BaScCuSi (space group P-3m1); ML-r2SCAN; (ρλ)_max (worst transport axis) 94 ×10⁻¹⁶ Ω m²